Task: estimate the ML-r²SCAN+rVV10 shifted to the HSE06 gap result for Ni<sub>3</sub>GePS<sub>8</sub> (P2<sub>1</sub>).
Answer: ideal solar conversion efficiency of a 0.5 micron thick PV cell without phonon-assisted absorption 22.7 %

Q: What does ML-r²SCAN shifted to the HSE06 gap give for Pb<sub>3</sub>ZrSi<sub>2</sub>O<sub>9</sub> (Cm)?
A: The ideal solar conversion efficiency of a 0.5 micron thick PV cell without phonon-assisted absorption is 0.0 %.

Q: What does ML-r²SCAN shifted to the HSE06 gap give for KLiOsF6 (P312)?
A: The ideal solar conversion efficiency of a 0.5 micron thick PV cell without phonon-assisted absorption is 1.9 %.

Task: estimate the ML-r²SCAN shifted to the HSE06 gap result for Cd<sub>3</sub>BeO<sub>4</sub> (Pmn2<sub>1</sub>).
Answer: ideal solar conversion efficiency of a 0.5 micron thick PV cell without phonon-assisted absorption 23.0 %